At the ML-r2SCAN meta-GGA level, V10Co3Sn8C in P4_12_12 shows an elastic stiffness C66 of 69 GPa.
According to ML-r2SCAN meta-GGA, AuIn3O6 in P-1 has an elastic stiffness C44 of 58 GPa.
At the ML-r2SCAN with spin–orbit coupling level, GaTeBr in Cmc2_1 shows a spin-splitting energy ΔE (CB) of 23 meV.
At the ML-r2SCAN meta-GGA level, Ba4Zn6Cr6RhAu in P-3m1 shows an interband imaginary permittivity ε″ at 0.75 eV of 33.
At the ML-r2SCAN+U+rVV10 level, CsRb3Ca4Cl12 in P1 shows a valence band DOS mass of 9 mₑ.
According to ML-r2SCAN meta-GGA, ZnP2 in P43212 has a F_vib(600 K) of -91 meV per atom.
According to ML-r2SCAN meta-GGA, V4W3Cr in P4/mmm has a largest principal plasma frequency of 7.0 eV.
At the ML-r2SCAN meta-GGA level, GdTi12 in Imm2 shows a Fermi-surface rms average of vF of 1.7 ×10⁵ m/s.